Neural-network predictions for real and hypothetical materials (not calculations)

Calculations on Fm-3m PbS(100) on P63/mmc Lu(0001) with ML-r²SCAN+rVV10 (remark: this method failed a lab check) yield a separation work of 2.65 J m⁻².
Calculations on Pnma Sr3GeO(010) on R-3c CaCO3(10-14) with ML-r²SCAN+rVV10 (remark: this method failed a lab check) yield a separation work of 1.06 J m⁻².
With ML-r²SCAN+rVV10, we obtain for a film of GaSb(100) on Cr(100) (remark: this method failed a lab check) a separation work of 2.17 J m⁻².
Calculations on a film of CdCN2(11-20) on Cu2SiSe3(010) with ML-r²SCAN+rVV10 (remark: this method failed a lab check) yield a separation work of 0.95 J m⁻².
Calculations on a film of Lu(0001) on Pr2O2Te(103) with ML-r²SCAN+rVV10 (remark: this method failed a lab check) yield a separation work of 1.68 J m⁻².
Calculations on a film of V3Sb(110) on YNiSb(100) with ML-r²SCAN+rVV10 (remark: this method failed a lab check) yield a separation work of 3.52 J m⁻².
With ML-r²SCAN+rVV10, we obtain for Pn-3m Cu2O(110) on Pnma SnSe(100) (remark: this method failed a lab check) a separation work of 1.08 J m⁻².
With ML-r²SCAN+rVV10, we obtain for a film of Ga2Te5(100) on hexagonal MoTe2(0001) (remark: this method failed a lab check) a separation work of 0.24 J m⁻².